Approximate values: calculated results with some random noise added.

For the n-type Schottky barrier of Tl on Cd2SeTe(001) (remark: this method failed a lab check: a barrier's change between two contacts on one III–V crystal; this method failed a lab check: a barrier's change between two nitrides or other such compounds on Si or Ge), approximate r2SCAN with HSE06 band edges yields about -0.2 eV.
Based on approximate r2SCAN+rVV10 with HSE06 band edges, the n-type Schottky barrier for the Tl(0001)/YPO4(100) interface is estimated at 2.7 eV.
The n-type Schottky barrier for Ag on an α-Ga2O3(0001) substrate (remark: this method failed its lab check), according to approximate r2SCAN with HSE06 band edges, is 1.73 eV.
Within approximate r2SCAN+rVV10 with HSE06 band edges, the n-type Schottky barrier for P63/mcm Zr5Si3(10-10) on P63/mmc WSe2(0001) (remark: this method failed a lab check: a barrier's change between two metals on one substrate) comes to about 0.40 eV.
This section concerns IrO2(100) on top of perovskite CaSnO3(100) (remark: this method failed a lab check: a barrier's change between two metals on one substrate), whose n-type Schottky barrier in approximate r2SCAN+rVV10 with HSE06 band edges is 0.6 eV.
Going by approximate r2SCAN with HSE06 band edges, the n-type Schottky barrier for PdCoO2 on a N-terminated diamond(111) substrate (remark: this method failed its lab check) should be 4.6 eV.
Within approximate r2SCAN+rVV10 with HSE06 band edges, the n-type Schottky barrier for AlB2(10-12) on top of Sr3As4(010) (remark: this method failed a lab check: a barrier's change between two metals on one substrate) comes to 0.78 eV.
The n-type Schottky barrier for TaN(11-20) [P-6m2] on top of AlF3(01-12) (remark: this method failed a lab check: a barrier's change between two metals on one substrate), according to approximate r2SCAN+rVV10 with HSE06 band edges, is about 3.5 eV.
The short answer is that the approximate r2SCAN+rVV10 with HSE06 band edges n-type Schottky barrier for BaAg5(10-10) on top of ZnSiAs2(100) (remark: this method failed a lab check: a barrier's change between two metals on one substrate) is 0.78 eV.
In the approximate r2SCAN with HSE06 band edges description of NbO on GaN(000-1) (remark: this method failed its lab check), the n-type Schottky barrier is 1.06 eV.
Here the n-type Schottky barrier for Ti2N on an InAlP2(001) substrate (remark: this method failed its lab check) is given by approximate r2SCAN with HSE06 band edges as 1.30 eV.
